Surrogate-model predictions

β-W(111)/K2PtCl6(111) interface by ML-predicted r2SCAN+rVV10 (remark: this method failed a lab check: work of separation) -> ideal work of separation (W_sep) 2 J m⁻²
Ta2C(10-10)/Se(10-10) interface by ML-predicted r2SCAN+rVV10 (remark: this method failed a lab check: work of separation) -> ideal work of separation (W_sep) 5 J m⁻²
P63/mcm Hf5Si3(10-10) on Pm-3m HoMg(110) by ML-predicted r2SCAN+rVV10 -> ideal work of separation (W_sep) 2.9 J m⁻²
P42/nmc ZrO2(001) on Fd-3m ZnAl2O4(100) by ML-predicted r2SCAN+rVV10 -> ideal work of separation (W_sep) 2.6 J m⁻²
HgIn(10-14)/TiGe2(111) interface by ML-predicted r2SCAN+rVV10 -> ideal work of separation (W_sep) 1.2 J m⁻²
CoSi2(110)/Nb2GaC(10-10) interface by ML-predicted r2SCAN+rVV10 -> ideal work of separation (W_sep) 2.2 J m⁻²
Pm-3m TiIr3(100) on I41/amd NbBO4(110) by ML-predicted r2SCAN+rVV10 (remark: this method failed a lab check: work of separation) -> ideal work of separation (W_sep) 2.5 J m⁻²
Nb3Ge(110)/Cu2SnTe3(010) interface by ML-predicted r2SCAN+rVV10 -> ideal work of separation (W_sep) 3.1 J m⁻²
KAs(001)/KCl(110) interface by ML-predicted r2SCAN+rVV10 -> ideal work of separation (W_sep) 0.5 J m⁻²
Hf(0001) on BN(110) (zinc blende structure) by ML-predicted r2SCAN+rVV10 (remark: this method failed its lab check) -> separation work 2.8 J m⁻²
P4/mbm Hf3Si2(100) on Pbca HfO2(001) by ML-predicted r2SCAN+rVV10 (remark: this method failed a lab check: work of separation) -> ideal work of separation (W_sep) 2.5 J m⁻²
C2/m Nb6C5(11-1) on P42/mnm TiO2(100) by ML-predicted r2SCAN+rVV10 (remark: this method failed a lab check: work of separation) -> ideal work of separation (W_sep) 2 J m⁻²